# Approximate values from a learned model for possibly hypothetical materials

compound & functional & remark & predicted Tauc optical gap [eV] \\
\hline
amorphous P$_{56}$S$_{31}$As$_{13}$ & ML-r²SCAN with HSE06's shift & a learned potential made the glass; this method failed a lab check & 1.76 \\
amorphous TiO$_{2}$-Y$_{2}$O$_{3}$ (molar ratio 85.1:14.9) & ML-r²SCAN with HSE06's shift & a learned potential made the glass; this method failed a lab check & 4.18 \\
amorphous Si$_{0.56}$P$_{0.35}$Al$_{0.09}$O$_{1.71}$N$_{0.28}$ & ML-r²SCAN with HSE06's shift & a learned potential made the glass; this method failed a lab check & 6.40 \\
amorphous SiO$_{2}$-BaO-B$_{2}$O$_{3}$-GeO$_{2}$ (molar ratio 61.2:21.9:9.3:7.7) & ML-r²SCAN with HSE06's shift & a learned potential made the glass; this method failed a lab check & 6.16 \\